Rough figures, taken from calculations and perturbed at random

- theta-Al$_{2}$O$_{3}$, F$_{O}$-N$_{O}$ complex: approximate HSE06 (+/2+) level relative to the valence band maximum 1.14 eV
- C (Fd-3m), O on C's site: approximate HSE06 (2-/-) level relative to the valence band maximum 5.52 eV
- zinc blende GaAs (F$\bar{4}$3m), Si$_{As}$-V$_{Ga}$ complex: approximate HSE06 (remark: Si_As–v_Ga(0) can rearrange into a lower defect; Si_As–v_Ga can rearrange into a lower defect) (2-/0) level relative to the valence band maximum 0.17 eV
- 4H-SiC (P63mc), Si on C's site: approximate HSE06 (0/+) level relative to the valence band maximum 0.51 eV
- wurtzite GaN, V$_{Ga}$-V$_{N}$ complex: approximate HSE06 (0/+) level relative to the valence band maximum 1.14 eV
- cubic Y$_{2}$O$_{3}$ (Ia$\bar{3}$), F$_{O}$-Si$_{Y}$ complex: approximate HSE06 (2+/3+) level relative to the valence band maximum 0.53 eV
- ordered Hf$_{0.5}$Zr$_{0.5}$O$_{2}$ (Pc), La$_{Hf}$-V$_{O}$ complex, alloy in an ordered configuration: approximate HSE06 (-/0) level relative to the valence band maximum 4.43 eV
- polar orthorhombic HfO$_{2}$ (Pca2$_{1}$), La$_{Hf}$-Mg$_{Hf}$ complex: approximate HSE06 (3-/-) level relative to the valence band maximum 1.75 eV
- Si-I, Ga$_{Si}$-C$_{i}$ complex: approximate HSE06 (remark: the host may rearrange around Ga_Si–C_i(+1)) (0/+) level relative to the valence band maximum 0.31 eV
- bixbyite In2O3 (Ia-3), C on O's site next to interstitial H: approximate HSE06 (-/+) level relative to the valence band maximum 3.3 eV
- zinc blende ZnSe (F$\bar{4}$3m), point defect V$_{Zn}$: approximate HSE06 (2-/-) level relative to the valence band maximum 0.92 eV
- zinc blende Si$_{0.5}$Ge$_{0.5}$, V$_{Si}$-H$_{i}$ complex, alloy in an ordered configuration: approximate HSE06 (0/+) level relative to the valence band maximum 0.18 eV